Estimates for ideal, clean interfaces

NbO(100) [Pm-3m] on a PtSb(10-11) [P6₃/mmc] substrate; ML-estimated r2SCAN+rVV10; work of separation 3.3 J/m²
AlB₂(0001) [P6/mmm] on a PrH₂(111) [Fm-3m] substrate; ML-estimated r2SCAN+rVV10; work of separation 2.4 J/m²
Ti₂AlN(0001) [P6₃/mmc] on a NaTmS₂(0001) [R-3m] substrate; ML-estimated r2SCAN+rVV10 (remark: this method failed a lab check: work of separation); work of separation 1.4 J/m²
Y(0001) on Ta-ended TaN(10−11) (tungsten carbide structure); ML-estimated r2SCAN+rVV10 (remark: this method has passed no lab check, and failed one on pairs that react); work of separation 3.1 J/m²
Ni₃C(10-14) [R-3c] on a ZrMo₂(111) [Fd-3m] substrate; ML-estimated r2SCAN+rVV10; work of separation 5 J/m²
Pt(100) [Fm-3m] on a Mg₂Si(111) [Fm-3m] substrate; ML-estimated r2SCAN+rVV10 (remark: this method failed a lab check: work of separation); work of separation 3.5 J/m²
WN(0001) [P-6m2] on a NaScO₂(10-14) [R-3m] substrate; ML-estimated r2SCAN+rVV10 (remark: this method failed a lab check: work of separation); work of separation 1.6 J/m²
In(101)/ZnWO₄(010) interface; ML-estimated r2SCAN+rVV10 (remark: this method failed a lab check: a work of adhesion's change between two substrates); work of separation 0.5 J/m²
Cu₃Sn(001) [Pmmn] on a RuO₂(110) [P4₂/mnm] substrate; ML-estimated r2SCAN+rVV10; work of separation 1.5 J/m²
NiGe(101) [Pnma] on a La₂O₃(0001) [P-3m1] substrate; ML-estimated r2SCAN+rVV10 (remark: this method failed a lab check: work of separation); work of separation 1 J/m²
Ru(0001) [P6₃/mmc] on a LaRu₂(111) [Fd-3m] substrate; ML-estimated r2SCAN+rVV10; work of separation 3.3 J/m²
NbSi₂(10-11) [P6₂22] on a ZrB₂(10-11) [P6/mmm] substrate; ML-estimated r2SCAN+rVV10; work of separation 3.6 J/m²
Pnma HfSi(210) on Pm-3m TmAu(100); ML-estimated r2SCAN+rVV10; work of separation 2.7 J/m²
P-6m2 MoP(10-11) on Cmcm ScSi(111); ML-estimated r2SCAN+rVV10; work of separation 3.2 J/m²
Pd(111)/Mo₂C(110) interface; ML-estimated r2SCAN+rVV10 (remark: this method has passed no lab check, and failed one on pairs that react); work of separation 4.2 J/m²
Nb₄N₅(001) [I4/m] on a TbTe(100) [Fm-3m] substrate; ML-estimated r2SCAN+rVV10; work of separation 1.3 J/m²
Ti(10-10) [P6₃/mmc] on a Ni₂Ge(100) [Pnma] substrate; ML-estimated r2SCAN+rVV10; work of separation 4.1 J/m²
ScB₂(0001) [P6/mmm] on an YSi₂(11-20) [P6/mmm] substrate; ML-estimated r2SCAN+rVV10; work of separation 3.3 J/m²
RbAu(110) [Pm-3m] on an AgInS₂(110) [I-42d] substrate; ML-estimated r2SCAN+rVV10; work of separation 0.9 J/m²
MgSc₂S₄(110) [Fd-3m] on a CuGaS₂(110) [I-42d] substrate; ML-estimated r2SCAN+rVV10; work of separation 0.7 J/m²
BaTiO₃(010) [Amm2] on an InS(100) [Pnnm] substrate; ML-estimated r2SCAN+rVV10; work of separation 0.5 J/m²
MoTe₂(0001) [P6₃/mmc] on a BaCl₂(100) [Pnma] substrate; ML-estimated r2SCAN+rVV10; work of separation 0.2 J/m²
Pd₃Te₂(010) [Cmcm] on a SmSI(0001) [R-3m] substrate; ML-estimated r2SCAN+rVV10 (remark: this method failed a lab check: work of separation); work of separation 0.3 J/m²
Tl₂PtCl₆(111) [Fm-3m] on a CdF₂(111) [Fm-3m] substrate; ML-estimated r2SCAN+rVV10; work of separation 0.4 J/m²